A fitted model's guesses for possibly hypothetical materials (not simulated directly)

crystal; symmetry; case; functional; remark; (0/+1) charge transition level above the VBM [eV]
NaTlS; No. 139; Cr substituting for Na (Cr_Na); ML-hybrid DFT (HSE06); further charges may be stable; 1.28
BeBa2N2; No. 139; La substituting for Ba (La_Ba); ML-DD-RSH-CAM; further charges may be stable; 2.11
Ca4Si4Ag6O15; No. 82; Ca vacancy (V_Ca); ML-r2SCAN with HSE06 band edges; further charges may be stable; 0.25
CaSe (calcium monoselenide); No. 225; Li interstitial (Li_i); ML-hybrid DFT (HSE06); further charges may be stable; 2.96
LiInS2; P-42m; interstitial In; ML-hybrid DFT (HSE06); further charges may be stable; 2.96
CaTlNaO3; No. 1; Cl substituting for O (Cl_O); ML-DD-RSH-CAM; further charges may be stable; 3.13
Bi2Ba2O5; No. 14; Sb substituting for Bi (Sb_Bi); ML-r2SCAN with HSE06 band edges; further charges may be stable; 1.01
ZnCd7Te8; No. 216; Al substituting for Zn (Al_Zn); ML-hybrid DFT (HSE06); further charges may be stable; 1.61
Ra3SrS4; Cmmm; interstitial Ra; ML-r2SCAN with HSE06 band edges; further charges may be stable; 3.06
AlGaBaTe4; No. 125; La substituting for Ba (La_Ba); ML-hybrid DFT (HSE06); further charges may be stable; 1.68
IrTi15O32; No. 5; H interstitial (H_i); ML-hybrid DFT (HSE06); further charges may be stable; 2.02
Sn2CdMgAs4; No. 82; Sb substituting for Sn (Sb_Sn); ML-r2SCAN+rVV10 with HSE06 band edges; further charges may be stable; 0.81